Predictions of a model fitted to DFT for real and hypothetical materials (not calculations)

* half-Heusler TbNiBi: ML-r2SCAN+rVV10 effective mass of a hole (m*h) 0.280 mₑ
* TiIr2O6 [Pnnm], Vac(O)[0], O-rich: ML-r²SCAN formation enthalpy 3.51 eV